Estimated by a model fitted to DFT

We ran ML-r2SCAN on Ni_C bound to a nearest-neighbour C vacancy carrying total charge -2 in 4H-SiC and found that its diffusion barrier is 3.98 eV.
When interstitial Si atoms, q = 0 in ZrO2 (P42/nmc) (tetragonal) is calculated with ML-r2SCAN, the migration barrier is 1.42 eV.
We ran surrogate HSE06 on Cu_i carrying total charge +2 in MgO (rock-salt) and found that its long-range migration barrier is 0.67 eV.
When diffusing Sn interstitials in charge state +2 in Al2O3 (R-3c) (corundum) is calculated with surrogate HSE06, the hopping barrier for long-range diffusion is 2.46 eV.
When O-site P with an adjacent O vacancy, q = -1 in TiO2 (P42/mnm) (rutile) is calculated with ML-estimated r2SCAN, the hopping barrier for long-range diffusion is 2.52 eV.
When Sn migration by the interstitial mechanism in LaAlO3 (R-3c) (rhombohedral, charge 0) is calculated with ML-estimated r2SCAN, the hopping barrier for long-range diffusion is 1.05 eV.
When vacancy-assisted Al on Si sites (with V_Si) in fluorite-type CoSi2 is calculated with ML-predicted r2SCAN, the kinetic barrier to long-range diffusion is 1.96 eV.
We ran surrogate r2SCAN on mobile interstitial Mo [+2] in CaF2 (fluorite-type) and found that its kinetic barrier to long-range diffusion is 2.07 eV.
We ran ML-estimated HSE06 on Pt migration by the interstitial mechanism in YF3 (Pnma) (orthorhombic, charge +2) and found that its diffusion barrier is 2.03 eV.
When diffusing Ru interstitials carrying total charge 0 in GaN (wurtzite) is calculated with ML-estimated r2SCAN, the activation energy for migration is 1.2 eV.
When interstitially diffusing W [+1] in Sc2O3 (bixbyite) is calculated with ML-estimated r2SCAN, the long-range migration barrier is 1.97 eV.
When the +1 state of interstitial Pd atoms in β-Si3N4 is calculated with estimated r2SCAN, the long-range migration barrier is 0.26 eV.
When Ta hopping via vacancies in ZnTe (F-43m) (zinc-blende, on Zn's site, paired with a vacancy of Zn, charge -1) is calculated with surrogate HSE06, the migration enthalpy is 1.68 eV.
When W migration by the interstitial mechanism in BeO (P63mc) (wurtzite, charge +1) is calculated with surrogate r2SCAN, the diffusion barrier is 1.96 eV.
When the interstitial Ni atom with charge +1 in diamond is calculated with ML-r2SCAN, the migration barrier is 0.34 eV.
When Pt hopping via vacancies in TaN (P-6m2) (WC-type, on N's site, paired with a vacancy of N) is calculated with ML-r2SCAN, the migration barrier is 5.02 eV.
When Mo(i)^+1 in InP (F-43m) (zinc-blende) is calculated with ML-predicted r2SCAN, the activation energy for migration is 1.1 eV.
When the +2 state of interstitial Pd in HfO2 (Pca21) (polar orthorhombic) is calculated with surrogate r2SCAN, the migration energy is 2.23 eV.
We ran surrogate r2SCAN on mobile interstitial N [+1] in In2O3 (Ia-3) (bixbyite) and found that its migration barrier is 1.72 eV.
When As migration by the interstitial mechanism in InGaZnO4 (P2/m) (ordered crystalline, charge +5) is calculated with ML-predicted HSE06, the migration barrier is 1.97 eV.
We ran ML-r2SCAN on Pt migration by the vacancy mechanism in TiSi2 (Fddd) (C54, on Si's site, paired with a vacancy of Si) and found that its kinetic barrier to long-range diffusion is 1.6 eV.
We ran ML-estimated r2SCAN on Sn interstitial in the 0 charge state in zinc-blende ZnSe and found that its migration barrier is 0.71 eV.
We ran ML-predicted HSE06 on the +2 state of Pd_i in wurtzite ZnO and found that its hopping barrier for long-range diffusion is 0.97 eV.
When N(Ni) diffusing via V(Ni) in Ni (Fm-3m) (fcc) is calculated with estimated r2SCAN, the long-range migration barrier is 1.25 eV.
We ran ML-predicted HSE06 on the 0 state of Ge on interstitial sites in SnO2 (P42/mnm) (rutile) and found that its rate-limiting migration barrier is 0.63 eV.
When substitutional N on the Te sublattice diffusing with a Te vacancy, q = 0 in CdTe (zinc-blende) is calculated with ML-predicted r2SCAN, the long-range migration barrier is 1.76 eV.
We ran ML-estimated r2SCAN on As interstitial in the +3 charge state in ZrSiO4 (zircon-type) and found that its migration barrier is 1.32 eV.
We ran ML-predicted r2SCAN on Al_int(+1) in tetragonal SrTiO3 and found that its kinetic barrier to long-range diffusion is 1.17 eV.
We ran estimated r2SCAN on the 0 state of Cr in interstitial configuration in rutile GeO2 and found that its migration enthalpy is 0.94 eV.
We ran ML-predicted r2SCAN on Zr_i with charge +2 in zinc-blende GaP and found that its energy barrier for diffusion (excluding formation) is 1.73 eV.
We ran ML-estimated r2SCAN on the +5 state of Nb interstitial in Ga2O3 (C2/m) (β-phase) and found that its rate-limiting migration barrier is 1.5 eV.
We ran ML-predicted r2SCAN on In in interstitial configuration [+3] in SnO (P4/nmm) (tetragonal) and found that its rate-limiting migration barrier is 0.82 eV.